Task: estimate the ML-r2SCAN+U result for Ge2 Mn5 O20 Ti3 (P2/c, no. 13).
Answer: me* 2.4 m_e

Q: What does ML-r2SCAN+U give for La1 Mo2 O8 Pa1 (I-4, no. 82)?
A: The me* is 5 m_e.

Q: What does ML-r2SCAN meta-GGA give for Lu2 Mg1 O4 (Fd-3m, no. 227)?
A: The me* is 0.4 m_e.

Task: estimate the ML-r2SCAN+rVV10 result for Rb3 Sb1 Te4 (I-43m, no. 217).
Answer: me* 0.5 m_e

Q: What does ML-r2SCAN+rVV10 give for Ag2 Rb2 Se4 Zr1 (C222, no. 21)?
A: The me* is 0.4 m_e.

Q: What does ML-r2SCAN+rVV10 give for AgCo2NbSe4 (P21/c)?
A: The me* is 2.5 m_e.

Q: What does ML-r2SCAN+U give for Co2 Ge3 O8 (C2/m, no. 12)?
A: The me* is 0.3 m_e.

Q: What does ML-r2SCAN meta-GGA give for potassium hexafluorosilicate (P63mc, no. 186)?
A: The me* is 0.6 m_e.